Values estimated by a neural network.

We ran ML-r2SCAN+rVV10 on amorphous C66H29Si5 at 2.163 g/cm³ (remark: a learned potential made the glass) and found that its Young's modulus of elasticity is 188 GPa.
We ran ML-r2SCAN+rVV10 on Y0.39Ta0.29Li0.25Zr0.07O1.575 glass (remark: a learned potential made the glass) and found that its Young's modulus of elasticity is 104 GPa.
When glassy Nb15Ni62Si23 is calculated with ML-r²SCAN (remark: a learned potential made the glass; the modulus is about 15% above a fully relaxed glass's), the Young's modulus of elasticity is 148 GPa.
When amorphous Si81Ge10Y9 oxynitride with 28% N is calculated with ML-r2SCAN+rVV10 (remark: a learned potential made the glass), the Young's modulus of elasticity is 107 GPa.